Throughout this document, values are a machine-learned model's estimates of what the named functional would produce, not calculations or measurements. Some random noise has been added.

Question: For bismuth substituting for Si where K meets SiGe(110) (remark: an idealized interface), what is the solute segregation energy (energy with the dopant at its preferred interface site less that with it in the semiconductor) in surrogate DFT-r2SCAN? Answer: about -1.5 eV.
The table lists the surrogate DFT-r2SCAN bulk-to-interface transfer energy (dopant energy at the best interface site minus that in the semiconductor) for LaSi on Ge(110) with one zinc atom in an interstitial position at the interface (remark: an idealized interface) as -2.33 eV.
Surrogate DFT-r2SCAN | carbon at a site normally held by Si at the boundary between Si(100) and a film of BeAu (relaxed from COD 1510595) (remark: an idealized interface) | minimum segregation energy (interface minus semiconductor interior, at the most favourable site) | about -0.2 eV
For beryllium occupying one Ge site at the buried interface of Ta-covered Ge(111) (remark: an idealized interface), the surrogate DFT-r2SCAN best-site segregation energy (interface minus semiconductor interior) is -0.33 eV.
Q: What is the surrogate DFT-r2SCAN bulk-to-interface transfer energy (dopant energy at the best interface site minus that in the semiconductor) for phosphorus on the Si sublattice where Hf5Ge3 meets Si(111) (remark: an idealized interface)? A: -1.2 eV.
Entry for one gallium atom in place of a host Si atom in the interfacial region of Hf2Cu/Si(100) (remark: an idealized interface): surrogate DFT-r2SCAN best-site segregation energy (interface minus semiconductor interior) = -0.98 eV.
If you need the segregation energy (best interface site versus semiconductor bulk, negative values favour pile-up) for a single chlorine interstitial at the interface of NiSi2 on SiGe(110) (remark: an idealized interface), surrogate DFT-r2SCAN gives -1.1 eV.
In the surrogate DFT-r2SCAN description of one sodium atom in an interstitial position at the interface of Ge(100) with an overlayer of Sc3Si5 (AlB2 type with ordered vacancies) (remark: an idealized interface), the segregation energy (negative when the best interface site is more stable than a site inside the semiconductor) is -1.3 eV.
Next is an interstitial aluminum atom at the boundary between Ge(100) and a film of Zr0.8Sc0.2O1.9 (remark: an idealized interface; a learned potential made the glass), where surrogate DFT-r2SCAN puts the dopant segregation energy (best interface site relative to the semiconductor interior, negative if the interface is preferred) at about -5.02 eV.
Property: segregation energy (minimum dopant energy over interface sites minus its energy within the semiconductor); system: interstitial sodium at the boundary between SiGe(110) and a film of Ta (bcc) (remark: an idealized interface); surrogate DFT-r2SCAN value: about -1.6 eV.
With surrogate DFT-r2SCAN, the segregation energy per atom (most stable interface position minus a position inside the semiconductor) for gallium substituting for Si where PdGa5 meets Si(100) (remark: an idealized interface) is -0.59 eV.
